According to ML-r2SCAN, Al₄CoNi₂ [R-3m, No. 166] has a single-crystal elastic constant C44 of 101 GPa.
According to ML-r2SCAN, KO₂ [Pnma, No. 62] has a single-crystal elastic constant C44 of 11 GPa.